Machine-learning estimates for known or invented materials:

ML-r2SCAN+rVV10 with HSE06 band edges gives AlB2-type YSi2 (11-20) on top of rhombohedral B (10-11) (remark: this method failed a lab check) an n-SBH of 1.5 eV. ML-r2SCAN+rVV10 with HSE06 band edges gives hexagonal ZrB2 (10-11) on top of rhombohedral Sb2Te3 (0001) (remark: this method failed a lab check) an n-SBH of -0.2 eV. ML-r2SCAN+rVV10 with HSE06 band edges gives MAX-phase Ti2AlN (0001) on top of cubic BAs (111)B (remark: this method failed a lab check) an n-SBH of 1.0 eV. ML-r2SCAN+rVV10 with HSE06 band edges predicts that P63/mmc Ru(0001) on Pnma YFeO3(110) (remark: this method failed a lab check) has an n-SBH of 1.2 eV.